Calculated results with some random noise added

Formula; Space group; Case; Functional; Remark; Result
Si2N2O; Cmc21; vacancy on the O sublattice directly beside the N_O substitutional defect; approximate HSE06; -; E_C − ε(-1/-2) 0.29 eV
α-Al2O3; -; 1NN complex of C at a site normally held by O with Ga occupying one Al site; approximate HSE06; C_O–Ga_Al(+4) may not be converged; +4/+3 level below the conduction band minimum 6.3 eV